Machine-learning estimates, not calculations

With ML-r2SCAN+rVV10, we obtain for KNbO3(010) grown on Mg2Sn(110) a work of separation of 1.4 J m-2. With ML-r2SCAN+rVV10, we obtain for CaAg(001) grown on TiSi2(111) [Fddd] a work of separation of 1.9 J m-2. With ML-r2SCAN+rVV10, we obtain for PrCd(100) grown on cubic PbTiO3(110) (remark: this method failed a lab check: work of separation) a work of separation of 2.9 J m-2. With ML-r2SCAN+rVV10, we obtain for TiW(100) [bcc (100)] grown on RbAlF4(001) (remark: this method failed a lab check: work of separation) a work of separation of 0.2 J m-2.